Machine-learning estimates, not calculations

Fd-3m PrPt2(100) on Cmc21 Bi2SiO5(110)
functional: ML-estimated r2SCAN+rVV10
remark: this method failed a lab check: work of separation
work of separation: 2.67 J/m²

Y(0001)/Ca-terminated orthorhombic perovskite-type CaSnO3(010)
functional: ML-estimated r2SCAN+rVV10
remark: this method failed a lab check: a work of adhesion's change between two substrates
work of separation: 1.76 J/m²

Fm-3m MgO(100) on Pm-3m Ca3SnO(100)
functional: ML-estimated r2SCAN+rVV10
work of separation: 0.44 J/m²

NbIr(101) covered by HfSi(001)
functional: ML-estimated r2SCAN+rVV10
work of separation: 3.81 J/m²

MgAg(110) covered by Mo5Si3(100)
functional: ML-estimated r2SCAN+rVV10
work of separation: 2.68 J/m²

Fm-3m Pd(100) on Im-3m K(111)
functional: ML-estimated r2SCAN+rVV10
work of separation: 1.53 J/m²

ScAl3(110) covered by BaAg2(011)
functional: ML-estimated r2SCAN+rVV10
work of separation: 1.4 J/m²

Al(001)/rock salt-type NbC(110)
functional: ML-estimated r2SCAN+rVV10
remark: this method has passed no lab check, and failed one on pairs that react
work of separation: 3.35 J/m²

V5Si3(100) covered by Ti2InN(10-10)
functional: ML-estimated r2SCAN+rVV10
work of separation: 2.64 J/m²

SiGe(110) covered by CoGe2(110)
functional: ML-estimated r2SCAN+rVV10
remark: this method failed a lab check: work of separation
work of separation: 2.27 J/m²

Zr2N2S(0001) covered by Cs2O(0001)
functional: ML-estimated r2SCAN+rVV10
work of separation: 0.48 J/m²

Pt2Si(100) covered by Rh(100)
functional: ML-estimated r2SCAN+rVV10
work of separation: 3.98 J/m²

GaSb(110) covered by TaNi3(010)
functional: ML-estimated r2SCAN+rVV10
remark: this method failed a lab check: work of separation
work of separation: 2.94 J/m²

V2C(110) covered by TiGa3(112)
functional: ML-estimated r2SCAN+rVV10
work of separation: 3.92 J/m²

GaS(0001) covered by CaPtO3(011)
functional: ML-estimated r2SCAN+rVV10
work of separation: 0.45 J/m²

NdZn(110) covered by LaMg3(111)
functional: ML-estimated r2SCAN+rVV10
work of separation: 1.81 J/m²

Sc2C(01-11) covered by Pt5Se4(001)
functional: ML-estimated r2SCAN+rVV10
work of separation: 2.23 J/m²

ZnSnF6(01-12) covered by GaPO4(0001)
functional: ML-estimated r2SCAN+rVV10
work of separation: 0.85 J/m²

cubic La(100) covered by Nb3Pt(111)
functional: ML-estimated r2SCAN+rVV10
work of separation: 3.22 J/m²

P6/mmm YB2(11-20) on Cmcm TlI(001)
functional: ML-estimated r2SCAN+rVV10
remark: this method failed a lab check: work of separation
work of separation: 0.96 J/m²

Nb3Se4(11-20) covered by PdSi(011)
functional: ML-estimated r2SCAN+rVV10
work of separation: 1 J/m²

CoAl(110)/Pt-terminated delafossite-type PtCoO2(0001)
functional: ML-estimated r2SCAN+rVV10
remark: this method has passed no lab check, and failed one on pairs that react
work of separation: 5.69 J/m²

SrS2(112) covered by SrSnO3(010)
functional: ML-estimated r2SCAN+rVV10
work of separation: 1.36 J/m²

Im-3m W(111) on P-31m CaSb2O6(11-20)
functional: ML-estimated r2SCAN+rVV10
remark: this method failed a lab check: work of separation
work of separation: 3.68 J/m²